Surrogate-model predictions

[estimated r²SCAN+rVV10] ZrS₂(0001) on RbO(011): work of separation = 0.44 J/m²
[estimated r²SCAN+rVV10] WN(101̄0) on Ni₂B(211): work of separation = 2.15 J/m²
[estimated r²SCAN+rVV10] SrNb₄O₆(001) on NiSb₂(101): work of separation = 1.29 J/m²
[estimated r²SCAN+rVV10] HfMo₂(110) on NiAs(101̄0): work of separation = 3.71 J/m²